Na2MnSe2S (100) surface (space group C2/m)
functional: ML-r2SCAN+rVV10
ionization potential: 4.45 eV

Sr3BCNBr2 (space group Pnma)
functional: ML-DFT-r2SCAN
remark: without LO-TO splitting
highest zone-center phonon frequency: 1707 cm⁻¹

film of trigonal HfSe2(0001) on CaFe2O4-type SrIn2O4(001)
functional: ML-r2SCAN+rVV10 with HSE06 band edges
valence offset (film less substrate): 1.10 eV

amorphous LaYO3 on Si
functional: ML-r2SCAN with hybrid band edges
remark: a learned potential made the glass; this method failed a lab check
electron barrier: 1.73 eV

YIr2 on AlSb(110)
functional: ML-DFT-r2SCAN
interface energy: 0.44 J/m²

Nd4TeN (001) surface (space group C2/m)
functional: ML-DFT-r2SCAN
surface energy: 0.70 J/m²

CdTe/Cd0.25Hg0.75Se0.25Te0.75 on MgTe(001)
functional: ML-HSE06 + SOC
remark: this method failed a lab check
electron barrier from the first layer into the second: -1.06 eV

GaBiS (space group Pbam)
functional: ML-r2SCAN+D4
bulk modulus: 23.4 GPa

tetragonal HfO2(001) covered by orthorhombic HfSi(210)
functional: ML-r2SCAN+rVV10
remark: this method failed a lab check
work of separation: 1.64 J/m²

Mg4CuRh (space group I422)
functional: ML-DFT-r2SCAN
shear modulus: 33.8 GPa

rhombohedral KLuS2(0001) with a rhombohedral As(0001) overlayer
functional: ML-r2SCAN+rVV10 with HSE06 band edges
remark: this method failed a lab check
electron barrier: 3.04 eV

TaPt2 on CdSe(0001)
functional: ML-DFT-r2SCAN
interface energy: 1.22 J/m²

MgHgSe2 (space group Pna21), native selenium interstitial (Se_i)
functional: ML-DFT-HSE06
remark: further charges may be stable
transition level above valence band (+1/0): 0.50 eV

SnZnF4 (space group P21/c)
functional: ML-DFT-HSE06
electronic permittivity: 2.89

trigonal SrMg2Bi2(10-11) covered by 1:2 ordered perovskite Ba3MgNb2O9(01-11)
functional: ML-r2SCAN+rVV10
remark: this method failed a lab check
work of separation: 1.14 J/m²

K4Os2OCl10 (space group I4/mmm)
functional: ML-r2SCAN+rVV10
hole mass: 2.35 m_e